Machine-learning estimates, not calculations

[estimated HSE06] GaN (gallium mononitride), complex of a potassium interstitial defect and a lithium atom occupying a gallium lattice site: binding energy (energy cost of separating the pair) for Li_{Ga}⁰ + Kᵢ⁺¹ → (Li_{Ga}-Kᵢ)⁺¹ = 0.8 eV
[ML-estimated HSE06] monoclinic hafnium(IV) oxide (space group P2₁/c, monoclinic), complex of a sodium interstitial defect and a hafnium vacancy defect: binding energy (energy cost of separating the pair) for Vac_{Hf}⁻⁴ + Naᵢ⁺¹ → (Vac_{Hf}-Naᵢ)⁻³ = 3.46 eV